Neural-network predictions for known or invented materials.

According to ML-r2SCAN meta-GGA, Ca2Hf18Tl6Pt3Se6 (P6_3/mmc) has an interband ε2 (1.25 eV) of 25.